{"formula": "K2Mg3BeSnF12", "sg": "P63mc, No. 186", "xc": "ML-DFT-r2SCAN", "distance to the next valence band [eV]": 0.42}
{"formula": "Ir9CuGe2", "sg": "P-3m1, No. 164", "xc": "ML-DFT-r2SCAN", "magnetisation [T]": 0.04}
{"formula": "Co2Sc3Sn2N3", "sg": "I4/mmm, No. 139", "xc": "ML-DFT-r2SCAN", "cohesive energy [eV/atom]": 5.3}
{"formula": "Zn0.0625Cd0.9375Te/MgTe on CdSe0.4375Te0.5625(001)", "xc": "ML-HSE06+SOC", "predicted second layer's gap [eV]": 3.1}